None of the values below was calculated or measured; each is a machine-learned estimate of what the named method would yield. Some random noise has been added.

Surrogate r2SCAN+rVV10 | a layer of Ag(111) on a substrate of Mo-ended Mo2B(001) (CuAl2 structure) with 1/3 ML of N sandwiched between them (remark: this method has passed no lab check, and failed one on pairs that react) | separation energy per unit area (after relaxation, impurity kept on the side that minimizes the energy) | 2.0 J/m2
Question: For the Au(111)-on-B-ended aluminium diboride-type TiB2(0001) interface carrying 1.3e15 atoms/cm² of F (remark: this method has passed no lab check, and failed one on pairs that react), what is the work of separation after relaxation in surrogate r2SCAN+rVV10? Answer: 0.67 J/m2.
The surrogate r2SCAN+rVV10 result for the relaxed separation energy per unit area of α-cristobalite-type SiO2(101) coated with Ru(0001), with 11.0 atoms/nm² of C at the boundary (remark: this method failed a lab check: a work of adhesion's change between two substrates) is 0.4 J/m2.
As for a layer of Sn(100) on a substrate of 4H-type SiC(11-20) with an amount of F equivalent to 0.75 ML sandwiched between them (remark: this method failed its lab check), the work of separation after relaxation with surrogate r2SCAN+rVV10 comes out at 1.7 J/m².
Result for CuAu(101) bonded to rock salt-type TaC(001) with Zr at a dose of 5.0e14 cm^-2 in between (remark: this method has passed no lab check, and failed one on pairs that react), surrogate r2SCAN+rVV10 level, relaxed interfacial work of separation: about 2.7 J/m2.
The entry for TiN(001)/Ru-ended caesium chloride-type RuSi(111) with 1.3e15 atoms/cm² of H between film and substrate (remark: this method has passed no lab check, and failed one on pairs that react) records the surrogate r2SCAN+rVV10 impurity-modified work of separation as about 1.1 J/m2.
Result for Ni(111) on Pt-ended PtCoO2(0001) (delafossite structure) with Cl at 3/4 monolayer coverage between them (remark: not checked against measurements), surrogate r2SCAN level, separation energy per unit area (after relaxation, impurity kept on the side that minimizes the energy): about 1.2 J/m2.
Result for an overlayer of Bi(0001) on YVO4(100) (zircon structure) with 4.5e14 atoms/cm² of B at the buried interface (remark: this method failed a lab check: a work of adhesion's change between two substrates), surrogate r2SCAN+rVV10 level, relaxed interfacial work of separation: about 0.1 J/m².
In the case of Pt(111) bonded to WO3(001) (monoclinic tungsten trioxide structure) with an amount of S equivalent to 0.87 ML in between (remark: this method failed a lab check: a work of adhesion's change between two substrates), the interfacial work of separation (both surfaces relaxed, impurity retained by the one that binds it more strongly) from surrogate r2SCAN+rVV10 is 0.4 J/m2.
The predicted relaxed film-substrate work of separation for Sn(100) deposited over 5.7 F atoms per square nanometre on ZrSiO4(101) (zircon structure) (remark: not checked against measurements), using surrogate r2SCAN, is 1.41 J/m2.
